Estimates from a network trained on simulations for known or invented materials (not calculations):

[ML-DFT-r2SCAN] Mn (space group Fm3̄m, cubic), single molybdenum impurity atom: ΔH_sol (elemental solute reference) = 0.18 eV